Within ML-DFT-HSE06, NaHf2Ta4Bi2 [No. 38] is found to have a predicted electronic band gap of 0.00 eV.

Ba2Zn2AsPO [Cm] was studied in ML-G0W0 with spin-orbit coupling, where its predicted electronic band gap equals 1.51 eV.

Within ML-DFT-HSE06, SrBaCr2O8 [P-3m1] is found to have a predicted electronic band gap of 4.25 eV.

Within ML-DFT-HSE06, La3Y3Mn4GeSb6Se20 [No. 5] is found to have a predicted electronic band gap of 1.51 eV.

Ca2AgAlF8 [No. 65] was studied in ML-DFT-HSE06, where its predicted electronic band gap equals 4.80 eV.

Within ML-DFT-HSE06, K2US4 [No. 139] is found to have a predicted electronic band gap of 1.31 eV.

KLi2CeBi2 [No. 164] was studied in ML-DFT-HSE06, where its predicted electronic band gap equals 0.98 eV.

Within ML-DFT-HSE06, Mg8NiV7F48 [No. 148] is found to have a predicted electronic band gap of 2.48 eV.

Within ML-DFT-HSE06, Sr2LaCu2BiTe4Se2 [No. 2] is found to have a predicted electronic band gap of 1.31 eV.

Within ML-DFT-HSE06, MgCo2O2(PO4)2 [Fddd] is found to have a predicted electronic band gap of 0.53 eV.

CaGeO(AsO4) [No. 2] was studied in ML-DFT-HSE06, where its predicted electronic band gap equals 3.60 eV.

Eu2HoTaO6 [No. 14] was studied in ML-DFT-HSE06 (remark: 4f levels left out), where its predicted electronic band gap equals 2.15 eV.

RaNa4AlSb4 [No. 2] was studied in ML-GW (G₀W₀@r2SCAN), where its predicted electronic band gap equals 0.98 eV.

ScHfNbO6 [No. 19] was studied in ML-DFT-HSE06, where its predicted electronic band gap equals 5.18 eV.

SrGeSe2 [No. 26] was studied in ML-DFT-HSE06, where its predicted electronic band gap equals 1.13 eV.

Within ML-G0W0 with spin-orbit coupling, Na2Li2Sr8BiSb3O4 [No. 47] is found to have a predicted electronic band gap of 1.49 eV.

Y4C3 [I-43d] was studied in ML-GW (G₀W₀@r2SCAN), where its predicted electronic band gap equals 1.06 eV.

Ba4NaAuO6 [No. 63] was studied in ML-GW (G₀W₀@r2SCAN), where its predicted electronic band gap equals 3.98 eV.

YBi4Te2 [No. 166] was studied in ML-DFT-HSE06, where its predicted electronic band gap equals 0.00 eV.

Li2GdScO4 [I-4m2] was studied in ML-PBE0, where its predicted electronic band gap equals 5.95 eV.

CsRb2ScV2O8 [No. 164] was studied in ML-DD-r2SCANH with spin-orbit coupling, where its predicted electronic band gap equals 6.24 eV.

AuTe2S [P-1] was studied in ML-DFT-HSE06, where its predicted electronic band gap equals 0.00 eV.

Mn3CoAg2SbAs2 [R32] was studied in ML-DFT-HSE06, where its predicted electronic band gap equals 0.00 eV.

Within ML-DFT-HSE06, BaTa2V2O11 [No. 8] is found to have a predicted electronic band gap of 4.09 eV.